Estimates from a network trained on simulations (not calculations).

According to ML-DFT-r2SCAN, CuPtO3 [P6322] has a hole DOS mass mdh of 7 m_0.
According to ML-DFT-r2SCAN, Al11Si2GeIrO25 [P-31c] has a C13 of 125 GPa.
At the ML-DFT-r2SCAN level, GdMn2In5Ge2 [I-4m2] shows an atomic volume of 22 Å³/atom.
According to ML-r2SCAN+U, La2ZnMnO6 [C2] has a mean vibrational frequency of 314 1/cm.
At the ML-r2SCAN+rVV10 level, SnF4 [P21/c] shows an estimated lowest direct bandgap of 4.4 eV.
At the ML-r2SCAN+rVV10 level, Ba5P2OS [Cmc21] shows a universal elastic anisotropy index of 0.9.
According to ML-r2SCAN shifted to the HSE06 gap, Nd2Ge2O5 [Cmce] has a 589 nm birefringence of 0.18.
According to ML-DFT-r2SCAN, Sc3Ru3GeAs2 [P-62m] has a plasma frequency along the direction where it is lowest of 1.2 eV.
At the ML-r2SCAN+rVV10 level, GeTeSe [I41/acd] shows a frequency of the highest phonon mode of 290 1/cm.
At the ML-DFT-r2SCAN level, YCu2AuP2 [P-3m1] shows a C11 of 210 GPa.
According to ML-DFT-r2SCAN, ZrTi2Ag [P4/mmm] has an absorption cross section per unit volume of a small sphere in water from 700 to 1350 nm of 3.9 μm²/μm³.
At the ML-DFT-r2SCAN level, EuFe5In [R-3m] shows a mass density of 8.0 g/cc.